Approximate values from a learned model for possibly hypothetical materials (not first-principles results):

At the ML-DFT (r2SCAN) level, Ca2Pt2Sn3 (space group C2/m) shows a least unscreened plasma energy over polarisations of 3.93 eV.

At the ML-DFT (r2SCAN) level, tetragonal GaAl4Ca3Y2 (space group P-4m2, tetragonal) shows a volume of 25.3 Å³ per atom.

At the ML-r²SCAN shifted to the HSE06 gap level, BaNi2F6 (space group P21/c) shows a refractive index at long wavelengths of 1.523.

At the ML-r²SCAN+rVV10 level, orthorhombic Ge3TeS2 (space group Pmma, orthorhombic) shows a longitudinal sound speed of 3.40 km/s.

According to ML-DFT (r2SCAN), orthorhombic PtHo (space group Pnma, orthorhombic) has a cohesive energy of 6.32 eV/atom.

At the ML-DFT (r2SCAN) level, orthorhombic Zr5La5C3Se5N2 (space group Ibam, orthorhombic) shows an interband ε2 (3 eV) of 6.71.

At the ML-DFT (r2SCAN) level, tetragonal AgHfNSe (space group P4/nmm, tetragonal) shows an electron mass (along c) of 0.47 m_e.

According to ML-DFT (r2SCAN), orthorhombic Ga4CuY (space group Cmcm, orthorhombic) has an interband ε2 (2 eV) of 30.0.

At the ML-DFT (r2SCAN) level, orthorhombic Al2SrSb (space group Cmcm, orthorhombic) shows a reflectance (450 nm) of 50.3 %.

According to ML-DFT (r2SCAN), GaTi2Ir3 (space group P-3m1) has a volume of 14.5 Å³ per atom.

At the ML-r²SCAN+SOC level, tetragonal Ta2Y3O2N5 (space group I4/mmm, tetragonal) shows a conduction spin splitting coefficient α of 0.0000 eV Å.

According to ML-DFT (r2SCAN), BiSc3(BO3)4 (space group R3) has a largest thickness coupling k2 of 0.82 %.

According to ML-DFT (r2SCAN), orthorhombic V6BCu (space group Cmmm, orthorhombic) has a bulk over shear modulus of 2.53.

At the ML-DFT (r2SCAN) level, a neutral C vacancy in C24H20I8N2 (space group P-1) (C-rich) shows a change of net moment of -0.01 μB.

According to ML-DFT (r2SCAN), Rb4Ca3TeO12 (space group P21/m) has an elastic constant (C13) of 39 GPa.

At the ML-hybrid DFT (HSE06) level, orthorhombic Ga6Ca4O13 (space group Iba2, orthorhombic) shows a magnetic moment of 0.000 μB per atom.